Machine-learning estimates, not calculations

Pbam Ti9Se2(010) on I4/mcm Nb5Si3(100) by ML-r2SCAN+rVV10 -> work of separation 2.83 J/m^2
TaC(100) on top of SrRuO₃(010) by ML-r2SCAN+rVV10 -> work of separation 2.17 J/m^2
P63mc GaN(10-10) on Immm K2PtS2(011) by ML-r2SCAN+rVV10 -> work of separation 0.63 J/m^2
Ti₂AlC(0001) on top of LaB₆(111) by ML-r2SCAN+rVV10 -> work of separation 3.78 J/m^2
P42/mnm Ti2N(110) on Fm-3m Al(111) by ML-r2SCAN+rVV10 -> work of separation 3.29 J/m^2
In(101) on top of Pd₃Te₂(021) by ML-r2SCAN+rVV10 -> work of separation 1.84 J/m^2
Pt₂Ge₃(100) on top of ThP(100) by ML-r2SCAN+rVV10 -> work of separation 2.13 J/m^2
Fm-3m BaS(100) on P63/mmc GaSe(0001) by ML-r2SCAN+rVV10 -> work of separation 0.31 J/m^2
P63/mmc Ru(0001) on P63mc InN(0001)A by ML-r2SCAN+rVV10 (remark: this method failed a lab check: work of separation) -> work of separation 3.47 J/m^2
Ba(110)/Si-terminated Mo₅Si₃(110) (W5Si3 structure) interface by ML-r2SCAN+rVV10 (remark: this method has passed no lab check, and failed one on pairs that react) -> work of separation 1.9 J/m^2
Pd(111)/Ta₂O₅(110) (B-type pentoxide structure) interface by ML-r2SCAN+rVV10 (remark: this method failed a lab check: a work of adhesion's change between two substrates) -> work of separation 1.26 J/m^2
WC(10-11) on top of LaAsTe(100) by ML-r2SCAN+rVV10 (remark: this method failed a lab check: work of separation) -> work of separation 2.09 J/m^2